| Crystal | Symmetry | Case | Method | Remark | (0/1-) charge transition level above the VBM [eV] |
|---|---|---|---|---|---|
| rhombohedral Mg2 P2 Se6 | R-3 | Cl_Se | ML-r2SCAN+rVV10 with HSE06 band edges | further charges may be stable | 1.31 |
| monoclinic ordered CdSiAs0.5P1.5 | C2 | C_As | ML-r2SCAN with HSE06 band edges | further charges may be stable | 0.03 |
| M-holmium tantalate | - | Co_Ta | ML-r2SCAN with HSE06 band edges | further charges may be stable; 4f levels left out | 1.37 |
| tetragonal Bi3 Cu3 Ga6 Se10 Si2 | I-4m2 | Bi_Se | ML-HSE | further charges may be stable | 0.31 |
| Li3NbSe2S2 | Cmm2 | S vacancy | ML-HSE | further charges may be stable | 3.34 |
| hexagonal O1 Se1 W1 | P-6m2 | Nb_W | ML-HSE | further charges may be stable | 0.12 |
| tetragonal ordered Cs2Te0.25Se0.75 | I4/mmm | V_Te | ML-DD-RSH-CAM | further charges may be stable | 3.83 |
| orthorhombic Ba1 Ni1 O2 | Cmcm | P_O | ML-HSE | further charges may be stable | 1.35 |
| orthorhombic phosphorus (P) | Cmce | C_P | ML-r2SCAN+rVV10 with HSE06 band edges | further charges may be stable | 0.02 |
| BaAs2 | Pc | interstitial H | ML-HSE | further charges may be stable | 0.73 |
| monoclinic Cu2 Mg1 S1 Si1 Te3 | Cm | Mo_Te | ML-r2SCAN+rVV10 with HSE06 band edges | further charges may be stable | 0.92 |
| monoclinic Al2 Ga1 P3 | Cc | Mg_Al | ML-HSE | further charges may be stable | 0.05 |